Estimates for ideal, clean interfaces

When the Mg(10-10)/PbF2(111) interface is calculated with ML-predicted r²SCAN+rVV10 (remark: this method failed a lab check: work of separation), the W_sep is 0.75 J/m2.
When the Cu(100)/HoTl(110) interface is calculated with ML-predicted r²SCAN+rVV10, the W_sep is 2.68 J/m2.